Rough figures, taken from calculations and perturbed at random

Compound; Symmetry; System; Theory; Remark; Result
h-boron nitride; -; oxygen–silicon defect pair (O_{N}–Si_{B}); approximate HSE06; -; pairing energy for O_{N}⁺ + Si_{B}⁻ → (O_{N}-Si_{B})⁰ (isolated defects minus complex) 1.84 eV
2H-moly disulfide; P63/mmc, hexagonal; vacancy–vacancy defect pair (V_{Mo}–V_{Mo}); approximate HSE06; "v_Mo–v_Mo(-3) may not be converged; v_Mo–v_Mo can rearrange into a lower defect; v_Mo(-3) may not be converged"; pairing energy for Fermi energy at the conduction band edge (isolated defects minus complex) 1.28 eV
zinc monoselenide; -; interstitial indium (In_{i}) diffusion, +1 charge state; approximate r2SCAN; -; energy barrier for three-dimensional migration 0.08 eV
aluminium arsenide; -; oxygen–vacancy defect pair (O_{As}–V_{Al}); approximate HSE06; v_Al can rearrange into a lower defect; pairing energy for O_{As}⁺ + V_{Al}⁻ → (O_{As}-V_{Al})⁰ (isolated defects minus complex) 2.13 eV
GeO2; P3121; Si migration by the interstitial mechanism, α-quartz, charge +4; approximate r2SCAN; The lowest form's or the saddle's largest moves, in the smaller cell and then in HSE06, add up to over 0.8 Å, so HSE06's value is less sure; migration energy barrier along the [0 0 1] direction 1.38 eV
α-aluminum(III) oxide; -; silicon–yttrium defect pair (Si_{Al}–Y_{Al}); approximate HSE06; -; (+/-) defect level above the top of the valence band 6.52 eV
cubic boron monoarsenide; -; carbon–silicon defect pair (C_{As}–Si_{B}); approximate HSE06; -; pairing energy for C_{As}⁻ + Si_{B}⁺ → (C_{As}-Si_{B})⁰ (isolated defects minus complex) 1.8 eV
monoclinic ordered Hf0.5Zr0.5O2; Pc, monoclinic; yttrium–yttrium defect pair (Y_{Zr}–Y_{Zr}), ordered alloy structure; approximate HSE06; "the host may rearrange around Y_Zr–Y_Zr(+1); the host may rearrange around Y_Zr(+1)"; pairing energy for Y_{Zr}⁰ + Y_{Zr}⁺ → (Y_{Zr}-Y_{Zr})⁺ (isolated defects minus complex) 0.87 eV
monoclinic HfO2; P21/c; Sn on Hf's site next to Sn on Hf's site; approximate HSE06; "some electrons of Sn_Hf–Sn_Hf(-4) may be the host's own; the host may rearrange around Sn_Hf–Sn_Hf(-4)"; pairing energy for Sn_{Hf}²⁻ + Sn_{Hf}²⁻ → (Sn_{Hf}-Sn_{Hf})⁴⁻ (isolated defects minus complex) -0.61 eV
4H-SiC; P63mc; Be on Si's site next to Cl on C's site; approximate HSE06; -; pairing energy for Be_{Si}²⁻ + Cl_{C}³⁺ → (Be_{Si}-Cl_{C})⁺ (isolated defects minus complex) 4.25 eV
garnet Y3Al5O12; -; interstitial chromium (Cr_{i}) diffusion, +3 charge state, unpaired electrons: 3; approximate r2SCAN; -; energy barrier for three-dimensional migration 1.9 eV
elemental silicon; -; carbon–nitrogen defect pair (C_{Si}–N_{i}); approximate HSE06; -; pairing energy for Fermi energy at the conduction band edge (isolated defects minus complex) 0.67 eV
CuAu-I ordered InGaAs2; P-4m2; Si on In's site next to a vacancy of In, an ordered alloy; approximate HSE06; v_In can rearrange into a lower defect; pairing energy for Si_{In}⁺ + V_{In}²⁻ + e⁻ → (Si_{In}-V_{In})²⁻ (isolated defects minus complex) 0.57 eV
cubic diindium trioxide; -; aluminum–silicon defect pair (Al_{In}–Si_{In}); approximate HSE06; -; (2+/+) defect level above the top of the valence band 0.86 eV
anatase (titanium(IV) oxide); -; aluminum–nitrogen defect pair (Al_{Ti}–N_{O}); approximate HSE06; Al_Ti–N_O(+6) may not be converged; (6+/4+) defect level above the top of the valence band 2.07 eV
C; Fd-3m; Ge on C's site next to Ge on C's site; approximate HSE06; -; pairing energy for Fermi energy at the valence band edge (isolated defects minus complex) -1.99 eV
bixbyite scandium sesquioxide; -; interstitial hafnium (Hf_{i}) diffusion, +2 charge state, unpaired electrons: 2; approximate r2SCAN; -; energy barrier for three-dimensional migration 1.95 eV
monoclinic gallium sesquioxide; -; beryllium–beryllium defect pair (Be_{Ga}–Be_{Ga}); approximate HSE06; -; (-/2-) defect level above the top of the valence band 1.62 eV
gallium mononitride; -; interstitial iron (Fe_{i}) diffusion, +2 charge state, unpaired electrons: 4; approximate HSE06; -; (0 0 1) in-plane migration barrier 1.15 eV
InGaZnO4; P2/m; vacancy of Zn next to a vacancy of Zn, an ordered alloy; approximate HSE06; "v_Zn–v_Zn(-4) may not be converged; v_Zn–v_Zn can rearrange into a lower defect"; pairing energy for V_{Zn}²⁻ + V_{Zn}²⁻ → (V_{Zn}-V_{Zn})⁴⁻ (isolated defects minus complex) -1.42 eV
bixbyite yttrium sesquioxide; -; interstitial titanium (Ti_{i}) diffusion, +4 charge state; approximate HSE06; r2SCAN's barrier changed by -0.51 eV from the smaller supercell to the larger, so it may not be converged in the cell's size; energy barrier for three-dimensional migration 2 eV
HfSiO4; I41/amd; F on O's site next to N on O's site; approximate HSE06; -; pairing energy for F_{O}⁺ + N_{O}⁺ → (F_{O}-N_{O})²⁺ (isolated defects minus complex) 0.04 eV
indium monophosphide; -; carbon–vacancy defect pair (C_{P}–V_{In}); approximate HSE06; "C_P–v_In(0) can rearrange into a lower defect; C_P–v_In can rearrange into a lower defect; v_In(0) can rearrange into a lower defect; the host may rearrange around v_In(0); v_In can rearrange into a lower defect"; pairing energy for C_{P}⁻ + V_{In}⁰ + h⁺ → (C_{P}-V_{In})⁰ (isolated defects minus complex) 2.29 eV
alpha-quartz SiO2; P3221; C on O's site next to Ga on Si's site; approximate HSE06; "C_O–Ga_Si(+1) has rearranged away from the named sites; C_O–Ga_Si can rearrange into a lower defect"; (+/0) defect level above the top of the valence band 4.36 eV